# Estimates from a network trained on simulations (not simulated directly)

Task: estimate the ML-r2SCAN meta-GGA result for La₂CuSn₂ (C2/m).
Answer: ρλ product along the least favorable axis 91 ×10⁻¹⁶ Ω m²

Q: What does ML-r²SCAN+U give for Ni₂MnGeO₆ (P1) (at 300 K)?
A: The anharmonic phonon linewidth as a percentage of phonon frequency (weighted by heat capacity) is 1.17.

Task: estimate the ML-r2SCAN meta-GGA result for Hf₄AlTc₄ (C2/m).
Answer: reflectivity at 450 nm 52.3 %

Task: estimate the ML-r2SCAN meta-GGA result for TaAl₅ (P6₃22).
Answer: smallest principal plasma frequency 3.73 eV

Q: What does ML-r2SCAN meta-GGA give for NiCu2Sb2 (P-6m2)?
A: The cohesive energy per atom is 3.50 eV/atom.

Q: What does ML-r2SCAN meta-GGA give for MgCu₂₃Al₈ (Fm3̄m)?
A: The reflectivity at 550 nm is 51.6 %.

Task: estimate the ML-r2SCAN meta-GGA result for MgTiInNi (P2₁/m).
Answer: reflectivity at 633 nm 53.7 %

Q: What does ML-r2SCAN meta-GGA give for LiHSO₃ (P2₁2₁2₁)?
A: The C33 is 37 GPa.